Estimates, from a fitted model

Columns: ML-estimated band gap [electron-volts]; ML-estimated melting point [kelvins]; ML-estimated Debye temperature θ_D [K]; ML-estimated bulk modulus [gigapascals]
Tl₀.₀₅Cu₂.₀₄Zn₁.₀₆Sn₀.₉₅S₄, 1.5 1248 306 71
Sn₀.₃₄TePb₀.₆₆, 0.12 1117 179 41.0
Cs₂TiSeS₂, 1.9 1115 166 21.4
LuZnPO, 2.0 1956 354 116
Sr₃In₂P₄ [C2/c], 1.4 1473 277 51
Sr₃In₂(NO₄)₄, 3.9 1024 305 47.0
V₄Fe₂Se₁₃ [P2₁/c], 0.48 1067 204 35.6
PdGeS1.2Se1.8 [C2/m], 1.7 975 186 24.6
GdHfO₃, 3.2 2686 401 168
As₂Nb₂O₁₁Sr, 3.3 1438 406 64
Li₂GeSeS₆, 2.5 729 272 24.8
ZnSnS₀.₃O₂.₇ [R3̄], 3.0 1626 405 150
Li₂MgSi₀.₁Ge₀.₉, 0.8 1170 470 42.8
K₂Te₃Pb₃O₉F₂, 3.5 1015 203 33.4
P0.4Sb1.6S3, 1.9 778 210 24.4
ZnC₀.₈Al₀.₂O₃, 5.5 1191 515 121
NdZnCuAsO2, 1.1 1612 317 101
P₀.₉Ga₀.₁, 1.5 925 352 34.0
BaGaInO4, 3.6 1834 345 95
Mg₁.₉Sr₀.₁Ge, 0.63 1335 453 53
Rb₃La(PO₄)₂, 7.4 1532 329 51
CsTaS₂O₉, 4.4 1095 265 24.2
Y2.8Nd0.2GaO6, 5.4 2256 476 149
AgCsHfS₃, 2.0 1360 190 36.2
K₅SiAs₃, 1.3 1025 196 19.7
Ba₁.₄Sr₀.₆Mn₂Sb₂O, 0.57 1477 228 46.3
NaGaS₂, 3.6 1167 265 36.0
Rb₁.₈K₄.₂Zn₃Cl₁₀, 5.6 707 187 16.3
K4Hf3S14, 2.6 1116 234 29.2
EuZn1.9Cd0.1Sb2, 0.45 1197 206 44.8
Ho4GaBiSe9, 1.4 1490 220 60
YO6SbSr2, 4.1 2465 484 144